Surrogate-model predictions for known or invented materials (not first-principles results)

Compound  Method  Remark  n-type barrier height [eV]
ZrGa on a 3C-SiC(110) substrate  ML-r2SCAN with HSE06 band edges  this method failed a lab check  0.59
NiAl on a Ge(111) substrate  ML-r2SCAN with HSE06 band edges  this method failed a lab check  0.56